Estimated by a model fitted to DFT

Zn(0001) on top of OsB₂(210) by ML-predicted r2SCAN+rVV10 (remark: this method has passed no lab check, and failed one on pairs that react) → ideal work of separation 2.1 J/m^2